| formula | symmetry | functional | bulk modulus [GPa] |
|---|---|---|---|
| C14H26N4O10 | P-1 | ML-r2SCAN+U | 19.1 |
| NH$_4$SmHP$_3$O$_{10}$ | P-1 | ML-r2SCAN+rVV10 | 48.0 |
| PdHf$_{15}$O$_{32}$ | P1 | ML-r²SCAN | 211 |
| SrSn2Br6·5H2O | C2/c | ML-r²SCAN | 17.5 |